{"compound": "Ca3SiO", "space_group": "Pnma", "method": "ML-r2SCAN+rVV10", "predicted band gap [eV]": 0.4}
{"compound": "melt-quenched amorphous 37.5B2O3–52.9ZnO–9.6Al2O3 (mol%)", "method": "ML-r2SCAN with HSE06's shift", "remark": "a learned potential made the glass; this method failed a lab check", "predicted Tauc bandgap Eg [eV]": 4.8}
{"compound": "BaSnSi3O9", "space_group": "P-6c2", "system": "Al on Si's site, in the growth that favours it most", "method": "ML-r2SCAN with HSE06 band edges", "remark": "further charges may be stable", "energy of defect formation with the Fermi level at the gap centre [eV]": 0.7}
{"compound": "Ga3Ta2Zr4P3", "space_group": "C2/c", "method": "ML-r2SCAN", "predicted band gap [eV]": 0.0}
{"compound": "GeO2", "space_group": "P42/mnm", "system": "O migration by the vacancy mechanism, charge: -2, path: the easiest", "method": "ML-r2SCAN on a learned potential's paths", "migration barrier Em [eV]": 1.8}
{"compound": "Y3ONSe2", "space_group": "C2/m", "method": "ML-r2SCAN", "remark": "without LO-TO splitting", "maximum zone-center phonon frequency (no LO-TO splitting) [1/cm]": 625}
{"compound": "Cr(110)/NaTaO3(120)", "method": "ML-r2SCAN+rVV10", "remark": "this method failed a lab check", "work of interfacial separation per unit area [J/m²]": 1.7}
{"compound": "In0.5Ga0.5As/In0.4375Ga0.5625P on InP(001)", "method": "ML-HSE06 + SOC", "remark": "this method failed a lab check", "conduction band discontinuity ΔEc (positive if higher in In0.4375Ga0.5625P) [eV]": 0.5}